Machine-learning estimates, not calculations

Task: estimate the ML-r2SCAN+rVV10 result for R-3m Sr2NBr(10-14) on F-43m ZnTe(110).
Answer: ideal work of separation 0.7 J m⁻²

Q: What does ML-r2SCAN+rVV10 give for monoclinic HZO(10-2) [ferroelectric hafnia (210)] on orthorhombic cadmium diphosphide (110)?
A: The ideal work of separation is 1.1 J m⁻².